Machine-learning estimates, not calculations

| compound | symmetry | system | method | result |
|---|---|---|---|---|
| monoclinic ZrO2 | - | migration of the Co interstitial, +3 charge state | ML-predicted HSE | migration barrier 3.29 eV |
| CuAu-I ordered In0.5Ga0.5As | P-4m2 | (Si_Ga–Zn_Ga) defect complex, ordered alloy | estimated HSE | binding energy Eb (neutral pair from neutral constituents, energy released on pairing) 0.92 eV |